These calculated values have been blurred a little, so none is exact

| Formula | Space group | Case | Method | Remark | Result |
|---|---|---|---|---|---|
| HfZrO4 | Pc | Si on Hf's site next to Si on Hf's site, an ordered alloy | approximate HSE06 | some electrons of Si_Hf–Si_Hf(-2) may be the host's own | energy lowering upon pairing, Si_Hf(-1) + Si_Hf(-1) → Si_Hf–Si_Hf(-2) 0.89 eV |
| m-HfO2 | - | Ti_Hf substitutional defect with substitutional Al on the Hf site as its nearest neighbour | approximate HSE06 | - | location of ε(-2/-3) above the valence band edge 5.5 eV |
| sapphire (Al2O3) | - | complex of Mg substituting for Al and the O vacancy | approximate HSE06 | - | fixed-charge binding energy for Mg_Al(-1) + v_O(+1) → Mg_Al–v_O(0) 0.5 eV |
| 3C-SiC | - | P on the Si site paired with P replacing a Si atom | approximate HSE06 | - | equilibrium binding energy at the conduction band's bottom -0.52 eV |